These calculated values have been blurred a little, so none is exact

Task: estimate the approximate HSE06 hybrid DFT result for a Hf–N defect pair ($\mathrm{Hf_{Al}}$–$\mathrm{N_{O}}$) in rhombohedral AlLaO$_3$ (remark: Hf_Al–N_O(+5) is lower with its parts further apart; Hf_Al–N_O(+5) may not be converged; Hf_Al–N_O(+4) has rearranged away from the named sites; Hf_Al–N_O(+4) may not be converged).
Answer: trap level E$_t$ − E$_v$ (+5/+4) 0.14 eV

Q: What does approximate HSE06 hybrid DFT give for a W–Y defect pair ($\mathrm{W_{Hf}}$–$\mathrm{Y_{Zr}}$) in HfO$_4$Zr [No. 7] (an ordered alloy) (remark: some electrons of W_Hf–Y_Zr(-5) may be the host's own; some electrons of W_Hf–Y_Zr(-7) may be the host's own; W_Hf–Y_Zr(-7) may not be converged)?
A: The trap level E$_t$ − E$_v$ (-5/-7) is 5.28 eV.

Task: estimate the approximate HSE06 hybrid DFT result for an O–O defect pair ($\mathrm{O_{i}}$–$\mathrm{O_{i}}$) in ferroelectric orthorhombic HfO$_2$.
Answer: trap level E$_t$ − E$_v$ (0/-2) 2.5 eV

Task: estimate the approximate HSE06 hybrid DFT result for Li on Ga's site next to interstitial F in wurtzite GaN [P63mc] (remark: Li_Ga–F_i can rearrange into a lower defect).
Answer: trap level E$_t$ − E$_v$ (-1/-2) 2.1 eV

Task: estimate the approximate HSE06 hybrid DFT result for a B–N defect pair ($\mathrm{B_{Si}}$–$\mathrm{N_{O}}$) in quartz (O$_2$Si) [No. 154].
Answer: trap level E$_t$ − E$_v$ (-1/-2) 6.03 eV

Q: What does approximate HSE06 hybrid DFT give for a F–F defect pair ($\mathrm{F_{O}}$–$\mathrm{F_{O}}$) in HfO$_4$Si [No. 141] (remark: F_O–F_O(0) has rearranged away from the named sites; the host may rearrange around F_O–F_O(0); the host may rearrange around F_O–F_O(-2))?
A: The trap level E$_t$ − E$_v$ (0/-2) is 6.26 eV.

Q: What does approximate HSE06 hybrid DFT give for a Zn–vacancy defect pair ($\mathrm{Zn_{Si}}$–$\mathrm{V_{Si}}$) in diamond cubic Si?
A: The trap level E$_t$ − E$_v$ (0/-1) is 0.54 eV.

Task: estimate the approximate HSE06 hybrid DFT result for a C–Ga defect pair ($\mathrm{C_{O}}$–$\mathrm{Ga_{Zr}}$) in monoclinic O$_2$Zr.
Answer: trap level E$_t$ − E$_v$ (+1/-3) 3.57 eV

Task: estimate the approximate HSE06 hybrid DFT result for C on N's site next to O on N's site in wurtzite AlN [P63mc].
Answer: trap level E$_t$ − E$_v$ (+2/+1) -0.22 eV

Q: What does approximate HSE06 hybrid DFT give for As on Ga's site next to Te on As's site in zinc-blende GaAs [F-43m]?
A: The trap level E$_t$ − E$_v$ (+1/0) is 1.47 eV.

Q: What does approximate HSE06 hybrid DFT give for an Al–N defect pair ($\mathrm{Al_{In}}$–$\mathrm{N_{O}}$) in bixbyite In$_2$O$_3$ [No. 206]?
A: The trap level E$_t$ − E$_v$ (+2/+1) is 1.44 eV.

Task: estimate the approximate HSE06 hybrid DFT result for a N–N defect pair ($\mathrm{N_{O}}$–$\mathrm{N_{O}}$) in cubic O$_3$Y$_2$ [No. 206].
Answer: trap level E$_t$ − E$_v$ (+1/-2) 3.12 eV

Q: What does approximate HSE06 hybrid DFT give for a C–O defect pair ($\mathrm{C_{N}}$–$\mathrm{O_{i}}$) in β-N$_4$Si$_3$ [No. 176]?
A: The trap level E$_t$ − E$_v$ (0/-1) is 1.11 eV.

Task: estimate the approximate HSE06 hybrid DFT result for Si replacing B in hexagonal BN.
Answer: trap level E$_t$ − E$_v$ (0/-1) 4.12 eV

Task: estimate the approximate HSE06 hybrid DFT result for Li on Ga's site in β-Ga2O3 [C2/m].
Answer: trap level E$_t$ − E$_v$ (-1/-2) 1.82 eV

Q: What does approximate HSE06 hybrid DFT give for a Ge–O defect pair ($\mathrm{Ge_{La}}$–$\mathrm{O_{i}}$) in hexagonal La$_2$O$_3$ [No. 164]?
A: The trap level E$_t$ − E$_v$ (+1/-1) is 2.04 eV.